ML-r²SCAN predicts that amorphous SiYOxNy (Si:Y = 87:13, O:N = 74:26) (remark: a learned potential made the glass) has a ΔEf of -2.45 eV per atom.